Rough figures, taken from calculations and perturbed at random

m-HfO2, complex of aluminum in place of one hafnium atom and an oxygen vacancy by approximate HSE06 -> +2/+1 level, VBM-referenced 0.47 eV
sinoite (Si2N2O), complex of F replacing an O atom and a H interstitial by approximate HSE06 (remark: the host may rearrange around F_O–H_i(0)) -> 0/-2 charge-state transition energy above the VBM 6.31 eV
α-quartz SiO2, Cu interstitial by approximate HSE06 (remark: the host may rearrange around Cu_i(-1)) -> ε(+1/-1) referenced to the valence band edge 5.53 eV
wurtzite GaN in P63mc, empty N lattice site immediately neighbouring Si substituting for Ga by approximate HSE06 (remark: Si_Ga–v_N(+4) may not be converged) -> ε(+4/+2) − E_V 0.31 eV
monoclinic ZrO2, complex of Cl in place of one O atom and a N atom occupying an O site by approximate HSE06 (remark: the host may rearrange around Cl_O–N_O(+2)) -> ε(+3/+2) − E_V 2.19 eV
θ-Al2O3, N at an O site by approximate HSE06 -> ε(+1/0) referenced to the valence band edge 1.05 eV
4H-SiC in P63mc, nearest-neighbor pair of P on the C site and N on the C site by approximate HSE06 -> ε(+1/0) above the valence band maximum 2.91 eV
bixbyite In2O3, N_O-H_i complex by approximate HSE06 (remark: N_O–H_i(+4) may not be converged) -> transition level above valence band (+4/+3) 0.89 eV